Machine-learning estimates for materials that may not exist

We ran ML-BEEF-vdW, on RPBE's structures on a (201) slab of monoclinic Zr3Sn4Sb2 (zirconium tin antimonide) (C2) and found that its adsorption energy of H by BEEF-vdW is -0.19 eV.

We ran ML-HSE06 hybrid DFT on non-crystalline MgO-Al2O3-SiO2 (25.1 mol% SiO2 and 19.8 mol% Al2O3, balance MgO) (remark: a learned potential made the glass) and found that its estimated gap with tail states is 5.05 eV.

We ran ML-r²SCAN+rVV10 on monoclinic Li2AgBiCl6 (lithium silver bismuth chloride) (C2) and found that its hole mass is 2.63 m_e.

When Au_i in cubic Y3Au3As4 (yttrium gold arsenide) (I-43d) is calculated with ML-DD-RSH-CAM (remark: further charges may be stable), the transition level above valence band (+1/0) is 1.04 eV.

When the LaSc0.25In0.75O3–KTa0.25Nb0.75O3 heterointerface on KNbO3(001) is calculated with an ML model of a dielectric-dependent hybrid + spin-orbit coupling (remark: this method failed a lab check), the hole barrier from the first layer into the second is 0.09 eV.

We ran ML-r²SCAN+rVV10 on a (0001) slab of rhombohedral TlInTe2 (thallium indium telluride) (R3m) and found that its ionization potential is 4.06 eV.

We ran ML-r2SCAN meta-GGA on a (10-11) slab of rhombohedral Ba4ScRe2O12 (barium scandium rhenium oxide) (R-3m) and found that its adsorption energy of H by r2SCAN is -0.79 eV.

We ran ML-r2SCAN meta-GGA on Po and Se on each other's sites in Mg5Se4Po (P4/mmm) (charge: 0) and found that its energy to exchange two nearby atoms is 0.04 eV.

We ran ML-HSE06 hybrid DFT on a (10-10) slab of hexagonal CsF (cesium fluoride) (P6_3/mmc) (from the bulk band edges) and found that its ionization potential is 6.47 eV.

When monoclinic CsSc2BiSe10 (cesium scandium bismuth selenide) (Pc) is calculated with ML-HSEsol, the static dielectric constant is 14.1.

When FeHg2O3 (Pmmn) is calculated with ML-DFT (PBEsol), the estimated band gap is 0.00 eV.

We ran ML-r²SCAN with HSE06 band edges on ZrCu5 on Si(110), with segregated O (remark: this method failed a lab check) and found that its electron barrier is 0.39 eV.

We ran ML-r²SCAN with HSE06 band edges on S on Cd's site in Cd5Te4S (C2) (in the growth that favours it most) (remark: further charges may be stable) and found that its formation energy with Fermi level in mid gap is 2.19 eV.

When a Ba2PCl(0001)/KPrTe2(0001) stack is calculated with ML-r²SCAN+rVV10 (remark: this method failed a lab check), the work of separation is 0.37 J/m².

When ZrGa2 on a Ga2AsP(001) substrate is calculated with ML-r²SCAN with HSE06 band edges (remark: this method failed a lab check), the electron barrier is 0.92 eV.

When As on Te's site in Ga2Te5 (I4/m) is calculated with ML-r²SCAN+rVV10 with HSE06 band edges (remark: further charges may be stable), the transition level above valence band (0/-1) is 0.10 eV.